Provenance: each value below was estimated by a machine-learned model emulating the named method, and none was calculated or measured. Some random noise has been added.

For the best-site segregation energy for a single Sc interstitial in the interfacial region of Sn (white tin)/Si(001) (remark: an idealized interface), the ML-estimated r2SCAN value is about -1.59 eV.
Evaluating the minimum segregation energy (interface minus semiconductor interior, at the most favourable site) for S at a site normally held by Si at the interface of Co on Si(001) (remark: an idealized interface) with ML-estimated r2SCAN gives about -2.46 eV.
If you need the defect binding energy (pair and separate parts all uncharged, positive means bound) for CdTe (F-43m) containing an extra Li atom between lattice sites and H on the Te sublattice as nearest neighbours, ML-estimated HSE06 gives 0.9 eV.
Our ML-estimated HSE06 estimate of the binding energy (separated minus paired, all defects neutral) for the nearest-neighbour pair of a single F interstitial and the Cu-on-Ge substitution in SiGe is about 1.5 eV.
In this work, the pair dissociation energy (energy needed to split the neutral pair into isolated neutral defects) for a complex of Re substituting for Si and Ba at a site normally held by Si at nearest-neighbour separation in SiGe (F-43m) at the ML-estimated HSE06 level is 0.6 eV.
Next is a defect pair in SiGe with one F atom in an interstitial position next to one vanadium atom in an interstitial position (remark: all defects neutral), where ML-estimated HSE06 puts the pairwise binding energy at about 1.8 eV.
The ML-estimated r2SCAN+rVV10 number for the interfacial work of separation (both surfaces relaxed, impurity retained by the one that binds it more strongly) of the Ag(111)/TaN(001) (rock salt structure) interface after the addition of 9.4e14 atoms/cm² of N (remark: this method has passed no lab check, and failed one on pairs that react) is 0.9 J/m².
The entry for substitutional Au on the Cu site immediately neighbouring Hf at a site normally held by Cu in cuprite Cu2O records the ML-estimated HSE06 pair dissociation energy (energy needed to split the neutral pair into isolated neutral defects) as about 0.7 eV.
Estimated interstitial trapping energy (energy before capture minus energy after, neutral charge states throughout) for the Li_i defect added to a dopant-vacancy complex of composition N2V in Ge (ML-estimated HSE06): about 2.7 eV.
The value we adopt for the ML-estimated HSE06 binding energy of the added interstitial of a monovacancy with one P substituted in its first shell in Ge (Fd-3m) with an extra Cl atom between lattice sites attached (remark: all defects neutral) is 2.9 eV.
If ML-estimated r2SCAN+rVV10 is used for K(110) on calcium hexaboride-type LaB6(111) with 13.4 atoms/nm² of B trapped beneath the film (remark: this method has passed no lab check, and failed one on pairs that react), the resulting relaxed work of separation (impurity left on the energetically preferred surface) is 1.58 J/m2.
This section concerns the Mn interstitial located at the Si(110)/Yb boundary (remark: an idealized interface), whose segregation energy in ML-estimated r2SCAN is -1.6 eV.
For Ta(110) deposited over 6.6 atoms/nm² of S on BeO(11-20) (wurtzite structure) (remark: not checked against measurements), the film-substrate work of separation (including relaxation, with the impurity remaining on the surface where it is more stable) expected from ML-estimated r2SCAN is 0.0 J/m².
As for a single Ta interstitial at the boundary between Si(001) and a film of NbNi3 (remark: an idealized interface), the interface segregation energy with ML-estimated r2SCAN comes out at -2.4 eV.
ML-estimated HSE06 pair stabilization energy (energy saved by combining two neutral defects into a neutral complex) for the first-neighbour pair formed by Au occupying one Te site and the Zn adatom in monolayer MoTe2: 1.5 eV.
